# Estimates from a network trained on simulations for materials that may not exist

* orthorhombic ZnMg$_2$SeS$_2$ (Cmc2$_1$, No. 36), Co substituting for Zn: ML-r2SCAN with HSE06 band edges (remark: further charges may be stable) transition level above valence band (0/-1) 3.39 eV
* Ba2AgSb (Fm-3m), Te on Sb's site: ML-r2SCAN+rVV10 with HSE06 band edges (remark: further charges may be stable) transition level above valence band (0/-1) 0.55 eV
* hexagonal YF$_3$ (P6$_3$/m, No. 176), Se substituting for F: ML-HSE06 (remark: further charges may be stable) transition level above valence band (0/-1) 5.61 eV
* InAlP2 (I-42d), Ni on In's site: ML-HSE06 (remark: further charges may be stable) transition level above valence band (0/-1) 0.57 eV
* monoclinic ZnP$_2$S$_6$ (C2/c, No. 15), Cr substituting for Zn: ML-DD-RSH-CAM (remark: further charges may be stable) transition level above valence band (0/-1) 2.49 eV
* orthorhombic Mg$_2$SiO$_4$ (Imma, No. 74), C substituting for O: ML-HSE06 (remark: further charges may be stable) transition level above valence band (0/-1) 3.81 eV
* monoclinic Er$_5$B$_2$O$_6$F$_9$ (C2/c, No. 15), B-on-F antisite defect: ML-r2SCAN with HSE06 band edges (remark: further charges may be stable; 4f levels left out) transition level above valence band (0/-1) 4.21 eV
* MgSeO4 (Pnma), Al on Mg's site: ML-r2SCAN with HSE06 band edges (remark: further charges may be stable) transition level above valence band (0/-1) 4.02 eV
* Hf3MgSe7 (P-31m), Se vacancy: ML-DD-RSH-CAM (remark: further charges may be stable) transition level above valence band (0/-1) 1.81 eV
* ScLaS3 (Cmc21), N on S's site: ML-r2SCAN+rVV10 with HSE06 band edges (remark: further charges may be stable) transition level above valence band (0/-1) 0.22 eV
* BiCl3 (R-3), Bi vacancy: ML-r2SCAN+rVV10 with HSE06 band edges (remark: further charges may be stable) transition level above valence band (0/-1) 1.55 eV
* orthorhombic Al$_2$ZnSrS$_5$ (P2$_1$2$_1$2$_1$, No. 19), Zn-on-Al antisite defect: ML-DD-RSH-CAM (remark: further charges may be stable) transition level above valence band (0/-1) 1.19 eV